Rough figures, taken from calculations and perturbed at random

formula	system	theory	remark	transition level above valence band (0/-1) [eV]
monoclinic HfO2	substitutional Y on the Hf site immediately neighbouring Ca substituting for Hf	approximate HSE06	the host may rearrange around Ca_Hf–Y_Hf(0); the host may rearrange around Ca_Hf–Y_Hf(-1)	0.52